compound  space group  functional  reflectivity at 450 nm [%]
La2Cu3GaAl4  P-4m2  ML-DFT (r2SCAN)  52
Sc₂CdNiPt₄  C2, monoclinic  ML-DFT (r2SCAN)  52
Ce₃Te  P2₁/m, monoclinic  ML-DFT (r2SCAN)  52
Au4MgBi  Cmmm  ML-DFT (r2SCAN)  65
La₃ReSiSb₃Ru₃  P1, triclinic  ML-DFT (r2SCAN)  46
EuCoGe3  I4mm  ML-DFT (r2SCAN)  52
ordered Ba₀.₅Ca₀.₅Si  Pmc2₁, orthorhombic  ML-DFT (r2SCAN)  43
Sc₄Cu₅Al  P4/mmm, tetragonal  ML-DFT (r2SCAN)  38